Estimates for ideal, clean interfaces

| compound | functional | work of separation W$_{sep}$ [J/m2] |
|---|---|---|
| body-centered cubic Ta (100)/cubic ScS (100) junction | ML-estimated r²SCAN+rVV10 | 2.09 |
| Fd-3m ZnFe2O4(111) on Pnnm RuP2(001) | ML-estimated r²SCAN+rVV10 | 1.56 |